Within ML-r2SCAN+rVV10, BiAsS3 (R3m, no. 160) is found to have an average electron effective mass of 0.27 m_e. Within ML-HSE06, Na2Ca3PuO6 (C2/m) is found to have an estimated electronic band gap of 3.3 eV. Within ML-r2SCAN+rVV10, CaCs4Br6 (R-3c, no. 167) (300 K) is found to have a phonon thermal conductivity of the isotopically pure crystal of 0.4 W/m-K. the junction between Na0.5K0.5NbO3 and AgNbO3, pseudomorphic on NaSbO3(001) was studied in an ML model of a dielectric-dependent hybrid + spin-orbit coupling (remark: this method failed a lab check), where its ΔEv (K0.5Na0.5NbO3 relative to AgNbO3) equals -1.0 eV.